| Compound | Functional | n-type SBH [eV] |
|---|---|---|
| Ni(001) on NaCl(110) | ML-r2SCAN+rVV10 with HSE06 band edges | 2.3 |